# Predictions of a model fitted to DFT for real and hypothetical materials (not calculations)

According to ML-r²SCAN+rVV10, hexagonal CuSnSb2 (space group P6/mmm) has an estimated energy gap of 0.00 eV.

According to ML-r2SCAN, amorphous Si61Mg28Y11 oxide (remark: a learned potential made the glass) has a formation energy E_f of -3.02 eV per atom.

According to ML-r2SCAN, the (151) face of orthorhombic Zr2IrPt7 (space group Cmmm) has a work function of 4.97 eV.

According to ML-r²SCAN+rVV10, tetragonal TlGa9Pb3O3 (space group I4/mmm) has a formation energy of -0.55 eV per atom.